ML estimates for known or invented materials (not calculations):

Li2CaBr4 (I4/mmm) by ML-r2SCAN+rVV10 -> conduction-band effective mass 0.5 mₑ
KNaMnBr4 (No. 2) by ML-r2SCAN+U+rVV10 -> conduction-band effective mass 0.5 mₑ
K2GeTe3 (Cmce) by ML-r2SCAN+rVV10 -> conduction-band effective mass 0.5 mₑ
barium tartrate (C4H4BaO6) (No. 12) by ML-r2SCAN+rVV10 -> conduction-band effective mass 4 mₑ
CuTlF5 (No. 5) by ML-r²SCAN -> conduction-band effective mass 0.9 mₑ
C14H13N3O8 (No. 2) by ML-r2SCAN+rVV10 -> conduction-band effective mass 9 mₑ
MgScGaI6 (Cmmm) by ML-r2SCAN+rVV10 -> conduction-band effective mass 1.6 mₑ
Cu2NiO4 (No. 12) by ML-r2SCAN+U -> conduction-band effective mass 1.6 mₑ
K2AsPPdS5 (No. 18) by ML-r²SCAN -> conduction-band effective mass 1.1 mₑ
Ho4Bi8I3BrO16 (No. 123) by ML-r²SCAN -> conduction-band effective mass 0.3 mₑ
strontium orthogermanate (Sr2GeO4) (No. 132) by ML-r2SCAN+U -> conduction-band effective mass 0.4 mₑ
Tl4InAg5F14 (Pc) by ML-r²SCAN -> conduction-band effective mass 1.9 mₑ